ML estimates (not calculations).

ML-r2SCAN+rVV10 run on a-SiZrON (32.5 at.% Si, 3.6 at.% Zr, 47.3 at.% O and 16.6 at.% N) (remark: a learned potential made the glass) finished: density ρ = 2.77 g cm⁻³
ML-r2SCAN+rVV10 run on a-Se-S-Ge (30 at.% S and 19 at.% Ge, balance Se) (remark: a learned potential made the glass) finished: density ρ = 3.53 g cm⁻³
ML-r2SCAN+rVV10 run on amorphous tellurium tin tantalum zinc oxide (Te₀.₄₈Sn₀.₃₆Ta₀.₁₁Zn₀.₀₅O₂.₀₀₅) (remark: a learned potential made the glass) finished: density ρ = 6.04 g cm⁻³
ML-r2SCAN+rVV10 run on amorphous Ge65Al16Cr13Zn6 oxide (remark: a learned potential made the glass) finished: density ρ = 3.81 g cm⁻³